Surrogate-model predictions

orthorhombic BaCO3(101) on scheelite-type SrZnF4(001) by surrogate r²SCAN+rVV10 -> work of separation W_sep 0.78 J/m2
cubic CoSi2(111) on cubic AuZn(100) by surrogate r²SCAN+rVV10 -> work of separation W_sep 2.54 J/m2
hcp Er(10-10) on rock-salt GdSb(100) by surrogate r²SCAN+rVV10 -> work of separation W_sep 1.97 J/m2
CoAl(110) coating on GeO2(101) (rutile structure) by surrogate r²SCAN+rVV10 (remark: this method failed a lab check: a work of adhesion's change between two substrates) -> work of separation W_sep 2.29 J/m2
cubic CoSi2(111) on cubic BeSe(111)A by surrogate r²SCAN+rVV10 (remark: this method failed a lab check: work of separation) -> work of separation W_sep 1.15 J/m2
hexagonal YB2(10-11) on cubic SrHg(111) by surrogate r²SCAN+rVV10 -> work of separation W_sep 1.69 J/m2
P63/mmc Tb(0001) on Pm-3n V3Sn(111) by surrogate r²SCAN+rVV10 -> work of separation W_sep 3.34 J/m2
orthorhombic ZrTe5(010) on rhombohedral InSe(0001) by surrogate r²SCAN+rVV10 (remark: this method failed a lab check: work of separation) -> work of separation W_sep 0.19 J/m2
hexagonal Sr(10-11) on tetragonal TaP(001) by surrogate r²SCAN+rVV10 -> work of separation W_sep 2.13 J/m2
cubic Xe(110) on zircon-type ZrSiO4(100) by surrogate r²SCAN+rVV10 -> work of separation W_sep 0.2 J/m2
fcc Rh(100) on tetragonal Nb3Si2(100) by surrogate r²SCAN+rVV10 -> work of separation W_sep 5.52 J/m2
cubic Fe4N(100) on monoclinic NbTe2(20-1) by surrogate r²SCAN+rVV10 -> work of separation W_sep 1.83 J/m2